Estimates, from a fitted model

# ML-estimated C33 [GPa]; ML-estimated heat of formation [eV per atom]; ML-estimated Young's modulus [GPa]; ML-estimated thermal conductivity λ [W/(m K)]
AgF₄Lu: 131, -3.23, 74, 1.5
WTm2: 136, 0.04, 99, 11
S₃Se: 52, 0.00, 17.9, 2.0
Cd₀.₇Er₀.₃: 103, -0.36, 84, 27
TeS3: 56, 0.00, 25.5, 1.6
Ba2Se6Al2Hg: 65, -1.43, 45.4, 0.45
HoNi₂B₀.₄Mn₁.₆C: 263, -0.42, 187, 9
Cu₀.₉₅Co₀.₀₅CrO₂: 446, -1.73, 152, 4.6
N₆Na: 31.1, 0.32, 27.3, 3.0
LuAlAg: 112, -0.43, 109, 24
B₂LuMn₂Nb: 277, -0.50, 266, 15
BiO₁₃Se₃Tl₂V: 60, -1.19, 46.5, 0.9
Dy0.2Ho0.8Ni2B2C: 282, -0.51, 198, 21
In0.4Y0.6N: 278, -1.18, 227, 4.8
Be6Ge3B2O15: 291, -2.64, 211, 10
tetragonal Al₂CHoNb₂ (I4/mmm): 264, -0.56, 214, 15